Crystal	Space group	System	Functional	Defect formation enthalpy ΔHf [eV]
AlPd3	I4/mmm, #139	neutral Al-site vacancy (V_Al), aluminum-rich environment	ML-DFT-r2SCAN	3.34
Sr3Co2N4	C2/c, #15	neutral Sr-site vacancy (V_Sr), strontium-rich environment	ML-DFT-r2SCAN	3.52
K2PdS2	Immm, #71	neutral K-site vacancy (V_K), potassium-rich environment	ML-r2SCAN+rVV10	3.16
Ni2Hf3S6	P31m, #157	neutral Hf-site vacancy (V_Hf), hafnium-rich environment	ML-DFT-r2SCAN	4.24
InAl3O6	Ibam, #72	neutral O-site vacancy (V_O), oxygen-rich environment	ML-DFT-r2SCAN	5.11
Ga4GeSe4	I-4, #82	neutral Se-site vacancy (V_Se), selenium-rich environment	ML-DFT-r2SCAN	2.99
SrWSiN4	P63, #173	neutral N-site vacancy (V_N), nitrogen-rich environment	ML-DFT-r2SCAN	3.51
Sc2CH	R-3m, #166	neutral H-site vacancy (V_H), hydrogen-rich environment	ML-DFT-r2SCAN	1.63
Hf3AlNi2	P63/mmc, #194	neutral Al-site vacancy (V_Al), aluminum-rich environment	ML-DFT-r2SCAN	3.12
V(PO4)(OH)	P-1	neutral V vacancy, V-rich	ML-r2SCAN+U	10.19
Gd5S2O12	C2/m, #12	neutral O-site vacancy (V_O), oxygen-rich environment	ML-DFT-r2SCAN	2.85
La4Zn2Ga	R-3m, #166	neutral Ga-site vacancy (V_Ga), gallium-rich environment	ML-DFT-r2SCAN	1.54
Sr2ScGaTe5	Cmc21, #36	neutral Sr-site vacancy (V_Sr), strontium-rich environment	ML-r2SCAN+rVV10	5.61
Sn(OH)Br	P21/c, #14	neutral O-site vacancy (V_O), oxygen-rich environment	ML-DFT-HSE06	3.53
NaInSe2	I41/amd, #141	neutral Se-site vacancy (V_Se), selenium-rich environment	ML-r2SCAN+rVV10	2.33
Tb5Ru19As12	P-62m, #189	neutral Tb-site vacancy (V_Tb), terbium-rich environment	ML-DFT-r2SCAN	4.41